- NaSn2BiMo3O12 (I-4): ML-r2SCAN+rVV10 m_e* 2.6 mₑ